Estimated by a model fitted to DFT

Calculations on Lu on Hf's site next to Re on Hf's site in m-HfO2 with ML-estimated HSE06 yield a binding energy evaluated at the conduction band's bottom of -0.5 eV.

Calculations on the first-neighbour pair formed by O substituting for C and K on the Si sublattice in 4H-SiC (P63mc) with estimated HSE06 yield a binding energy for all-neutral constituents of 6.09 eV.